Surrogate-model predictions

Calculations on Fm-3m TiC(100) on Pm-3m Rb3AuO(110) with surrogate r2SCAN+rVV10 (remark: this method failed a lab check: work of separation) yield a work of separation of 0.36 J/m². Calculations on a hexagonal C (0001)/cubic LiI (100) junction with surrogate r2SCAN+rVV10 (remark: this method failed a lab check: work of separation) yield a work of separation of 0.22 J/m².